Output of a DFT surrogate (not first-principles results)

compound, symmetry, functional, result
Hg₂As₃Cl, C2/c, ML-r2SCAN+rVV10 shifted to the HSE06 gap, double refraction for 589 nm light 0.7
Sb₃AsS₆, P2₁/m, ML-r2SCAN shifted to the HSE06 gap + spin-orbit coupling, optical constant n at 589 nm 3.9